ML estimates for possibly hypothetical materials:

Calculations on CaFeN2 [I-42d, no. 122] with ML-r2SCAN yield a plasma frequency of 1.6 eV. With ML-r2SCAN, we obtain for Hf2Ni5As3Pb3 [R-3m, no. 166] a plasma frequency of 3.2 eV. With ML-r2SCAN, we obtain for Cs2Rb9Tl3Hg4 [P-3, no. 147] a plasma frequency of 1.2 eV. Calculations on Zr2Ti4Al5In [Pmmn, no. 59] with ML-r2SCAN yield a plasma frequency of 2.4 eV. Calculations on Mg6Ga3CoGe6Ru2 [Pm, no. 6] with ML-r2SCAN yield a plasma frequency of 3.1 eV. With ML-r2SCAN, we obtain for HfTaCr [Imma, no. 74] a plasma frequency of 2.9 eV. Calculations on Au7Zn3Ga [C2/m, no. 12] with ML-r2SCAN yield a plasma frequency of 6.6 eV. With ML-r2SCAN, we obtain for Re2Fe5GaB2 [P4/mbm, no. 127] a plasma frequency of 2.3 eV.